ML estimates for possibly hypothetical materials.

lithium calcium cerium selenide (Li₂CaCeSe₄) (#10); ML-r²SCAN+rVV10; estimated energy gap: 0.89 eV
CGeO₂ThZr₆ (#163); ML-r²SCAN; estimated energy gap: 0.00 eV